Surrogate-model predictions

orthorhombic Nb2C (011) deposited on cubic SrTl (110) by surrogate r2SCAN+rVV10 => W_sep 1.77 J m⁻²
fcc Th (100) deposited on tetragonal MgF2 (110) by surrogate r2SCAN+rVV10 (remark: this method failed a lab check: work of separation) => W_sep 0.84 J m⁻²
tetragonal CaMoO4 (001) deposited on tetragonal HfO2 (001) by surrogate r2SCAN+rVV10 => W_sep 1.4 J m⁻²
hexagonal YB2 (10-11) deposited on orthorhombic W2C (111) by surrogate r2SCAN+rVV10 => W_sep 3.74 J m⁻²
rock-salt NdTe (100) deposited on A15 Cr3Si (100) by surrogate r2SCAN+rVV10 => W_sep 2.59 J m⁻²
hexagonal MoC (10-10) deposited on monoclinic Al2O3 (100) by surrogate r2SCAN+rVV10 (remark: this method failed a lab check: work of separation) => W_sep 0.95 J m⁻²
cubic GaAs (111)B deposited on cubic ZnS (111)A by surrogate r2SCAN+rVV10 => W_sep 1.88 J m⁻²
orthorhombic ScGe (111) deposited on cubic Ca (110) by surrogate r2SCAN+rVV10 => W_sep 1.33 J m⁻²
orthorhombic Ag3Sn (001) deposited on tetragonal YSi2 (101) by surrogate r2SCAN+rVV10 => W_sep 1.76 J m⁻²
spinel ZnAl2S4 (111) deposited on trigonal Nd2O2S (0001) by surrogate r2SCAN+rVV10 => W_sep 1.19 J m⁻²
tetragonal FePt (101) deposited on tetragonal TiAl3 (001) by surrogate r2SCAN+rVV10 => W_sep 4.12 J m⁻²
I41/amd Sn(100) on P6/mmm ThIr5(11-21) by surrogate r2SCAN+rVV10 => W_sep 3.12 J m⁻²
rhombohedral Bi2GeTe4 (0001) deposited on cubic SrSe (100) by surrogate r2SCAN+rVV10 => W_sep 0.3 J m⁻²
P63/mmc Re(0001) on Fd-3m Bi2Ru2O7(110) by surrogate r2SCAN+rVV10 => W_sep 3.3 J m⁻²
β-W (111) deposited on hexagonal Be (0001) by surrogate r2SCAN+rVV10 => W_sep 4.66 J m⁻²
rock-salt LiF (100) deposited on tetragonal AcOBr (001) by surrogate r2SCAN+rVV10 => W_sep 0.25 J m⁻²
cubic Ti2C (110) deposited on tetragonal AgInS2 (101) by surrogate r2SCAN+rVV10 (remark: this method failed a lab check: work of separation) => W_sep 3.81 J m⁻²
Fe (110)/layered boron nitride-structured BN (0001) by surrogate r2SCAN+rVV10 (remark: this method failed its lab check) => W_sep 0.8 J m⁻²
rhombohedral Y6WO12 (11-20) deposited on monoclinic NdSe2 (100) by surrogate r2SCAN+rVV10 => W_sep 0.93 J m⁻²
hcp Os (0001) deposited on cubic ZrRh3 (100) by surrogate r2SCAN+rVV10 => W_sep 5.08 J m⁻²
rhombohedral LaAlO3 (10-14) deposited on trigonal Si3N4 (10-10) by surrogate r2SCAN+rVV10 => W_sep 3.04 J m⁻²
tetragonal AgAlSe2 (110) deposited on orthorhombic Bi2GeO5 (110) by surrogate r2SCAN+rVV10 => W_sep 1.05 J m⁻²
cubic Ir3Ge7 (110) deposited on cubic ScPdSb (110) by surrogate r2SCAN+rVV10 (remark: this method failed a lab check: work of separation) => W_sep 2.19 J m⁻²
Pnma Co2Si(100) on P3221 SiO2(10-11) by surrogate r2SCAN+rVV10 (remark: this method failed a lab check: work of separation) => W_sep 2.21 J m⁻²
rhombohedral Bi (0001) deposited on trigonal CaMg2Bi2 (0001) by surrogate r2SCAN+rVV10 (remark: this method failed a lab check: work of separation) => W_sep 0.62 J m⁻²
hexagonal Ru (0001) deposited on orthorhombic YFeO3 (110) by surrogate r2SCAN+rVV10 (remark: this method failed a lab check: work of separation) => W_sep 1.7 J m⁻²
P42/mnm CrO2(100) on Pnma TiB(001) by surrogate r2SCAN+rVV10 => W_sep 4.17 J m⁻²
cubic Si (100) deposited on rhombohedral SnSb2Te4 (0001) by surrogate r2SCAN+rVV10 => W_sep 0.85 J m⁻²
cubic V3Ge (110) deposited on hexagonal Pd2Ge (10-10) by surrogate r2SCAN+rVV10 => W_sep 4.27 J m⁻²
B2 TbMg (100) deposited on tetragonal Ba3In2O6 (001) by surrogate r2SCAN+rVV10 (remark: this method failed a lab check: work of separation) => W_sep 2.71 J m⁻²
P-3m1 PtTe2(0001) on R-3 La4Ti3O12(01-12) by surrogate r2SCAN+rVV10 (remark: this method failed a lab check: work of separation) => W_sep 0.43 J m⁻²
rhombohedral LaCuO3 (11-20) deposited on monoclinic Pt5Se4 (001) by surrogate r2SCAN+rVV10 => W_sep 0.92 J m⁻²